Surrogate-model predictions

1. monoclinic hafnium(IV) oxide, La–Ag defect pair (La(Hf)–Ag(Hf)): ML-predicted HSE06 (remark: shallow levels aren't counted) transition level above valence band (+1/0) 0.39 eV
2. 3C-SiC [F-43m], Au on Si's site next to B on C's site: surrogate HSE06 (remark: shallow levels aren't counted) transition level above valence band (+1/0) 0.17 eV